Output of a DFT surrogate for known or invented materials.

Mg16MnSnPt4 (space group Cmmm)
functional: ML-r2SCAN
minimum plasma energy ħω_p: 3.34 eV

Pd₈Ge₂Ir (space group C2/m)
functional: ML-r2SCAN
average interband ε₂ between 800 and 2500 nm: 52.1